A fitted model's guesses for possibly hypothetical materials (not first-principles results)

Calculations on monoclinic Mg2Ga25SiO41 [C2/c] with ML-DFT-HSE06 yield an estimated bandgap energy of 0.0 eV.

Calculations on Fe2N2S [P-3m1] with ML-DFT-HSE06 yield an estimated bandgap energy of 0.0 eV.

With ML-HSEsol, we obtain for tetragonal SmBi2O4Br [P4/mmm] (remark: 4f levels left out) an estimated bandgap energy of 2.3 eV.

With ML-DFT-HSE06, we obtain for trigonal CaMn(AsO4)2 [P-3] an estimated bandgap energy of 3.6 eV.

Calculations on AsGdCu2O4 [P312] with ML-DFT-HSE06 yield an estimated bandgap energy of 2.1 eV.

With ML-DFT-HSE06, we obtain for monoclinic BaAg3Si2 [C2/m] an estimated bandgap energy of 0.0 eV.

Calculations on Fe2Te3 [C2/m] with ML-DFT-HSE06 yield an estimated bandgap energy of 0.0 eV.

Calculations on tetragonal K4Ba8MgMn16Zn3As20 [P4mm] with ML-DFT-HSE06 yield an estimated bandgap energy of 0.7 eV.